Estimated by a model fitted to DFT

La2BiO2(103) [I4/mmm]/TlBiTe2(0001) [R-3m] junction | ML-estimated r2SCAN+rVV10 (remark: this method failed a lab check: work of separation) | work of interfacial separation: 0.41 J/m^2
film of Hf(0001) on HfN(001) | ML-estimated r2SCAN+rVV10 (remark: this method has passed no lab check, and failed one on pairs that react) | work of separation (WoS): 2.97 J/m^2
TiSe2(0001) [P-3m1]/CdTe(111)B [F-43m] junction | ML-estimated r2SCAN+rVV10 (remark: this method failed a lab check: work of separation) | work of interfacial separation: 0.35 J/m^2
Pnma CoB(001) on Pmc21 ScAlN2(100) [wurtzite (11-20)] | ML-estimated r2SCAN+rVV10 (remark: this method failed a lab check: work of separation) | work of interfacial separation: 2.87 J/m^2
PtGe(011) [Pnma]/HoHg(111) [Pm-3m] junction | ML-estimated r2SCAN+rVV10 | work of interfacial separation: 2.78 J/m^2
AgMg(110) on Li-ended LiAlO2(101) (γ-LiAlO2 structure) | ML-estimated r2SCAN+rVV10 (remark: this method failed a lab check: a work of adhesion's change between two substrates) | work of separation (WoS): 0.73 J/m^2
film of Mo(110) on LaOBr(001) | ML-estimated r2SCAN+rVV10 (remark: this method failed a lab check: a work of adhesion's change between two substrates) | work of separation (WoS): 0.61 J/m^2
R-3 ZnPtF6(01-12) on Pcca BiGaO3(010) | ML-estimated r2SCAN+rVV10 | work of interfacial separation: 0.41 J/m^2
V(110) [Im-3m]/Ga(001) [Cmce] junction | ML-estimated r2SCAN+rVV10 | work of interfacial separation: 3.51 J/m^2
SrHg(100) [Pm-3m]/ThTe(110) [Pm-3m] junction | ML-estimated r2SCAN+rVV10 | work of interfacial separation: 1.29 J/m^2
MgAg(110) [Pm-3m]/Ag2MoO4(110) [Fd-3m] junction | ML-estimated r2SCAN+rVV10 (remark: this method failed a lab check: work of separation) | work of interfacial separation: 2.09 J/m^2
LuMg(111) [Pm-3m]/BeO(0001)B [P6_3mc] junction | ML-estimated r2SCAN+rVV10 (remark: this method failed a lab check: work of separation) | work of interfacial separation: 2.37 J/m^2
CoSn(20-21) [P6/mmm]/SrZn2As2(10-11) [P-3m1] junction | ML-estimated r2SCAN+rVV10 (remark: this method failed a lab check: work of separation) | work of interfacial separation: 1.08 J/m^2
Mo2C(010) [Pbcn]/LiZnN(110) [F-43m] junction | ML-estimated r2SCAN+rVV10 (remark: this method failed a lab check: work of separation) | work of interfacial separation: 2.89 J/m^2
Nb5Ge3(110) [I4/mcm]/Pb(100) [Fm-3m] junction | ML-estimated r2SCAN+rVV10 | work of interfacial separation: 2.09 J/m^2
TiNiSn(100) [F-43m]/Te(10-10) [P3_121] junction | ML-estimated r2SCAN+rVV10 | work of interfacial separation: 1.86 J/m^2
Ir4Si5(100) [P2_1/m]/Co(111) [Fm-3m] junction | ML-estimated r2SCAN+rVV10 | work of interfacial separation: 3.24 J/m^2
V8N(100) [P4_2/mnm]/LaCuOSe(100) [P4/nmm] junction | ML-estimated r2SCAN+rVV10 (remark: this method failed a lab check: work of separation) | work of interfacial separation: 2.47 J/m^2
Pm-3m ErMg(111) on P63/mmc Ti(10-11) | ML-estimated r2SCAN+rVV10 | work of interfacial separation: 2.84 J/m^2
Pa(110) [I4/mmm]/SiC2N4(111) [Pn-3m] junction | ML-estimated r2SCAN+rVV10 (remark: this method failed a lab check: work of separation) | work of interfacial separation: 1.96 J/m^2
BaAg5(0001) [P6/mmm]/BaNbO3(111) [Pm-3m] junction | ML-estimated r2SCAN+rVV10 | work of interfacial separation: 1.99 J/m^2
Ce(001) on C(111) (diamond structure) | ML-estimated r2SCAN+rVV10 (remark: this method failed its lab check) | work of separation (WoS): 2.12 J/m^2
Pm-3m PrB6(111) on P63/mmc Pt2B(10-10) | ML-estimated r2SCAN+rVV10 | work of interfacial separation: 2.53 J/m^2
Zr3O(10-11) [R-3c]/LaGa2(10-11) [P6/mmm] junction | ML-estimated r2SCAN+rVV10 | work of interfacial separation: 2.17 J/m^2